Surrogate-model predictions for known or invented materials (not first-principles results)

## hexagonal ZnCuO2 [P63mc]
ML-HSE06 with spin-orbit coupling where it matters, averaged at 300 K, over all directions results
mean hole mass in HSE06: 2.21 mₑ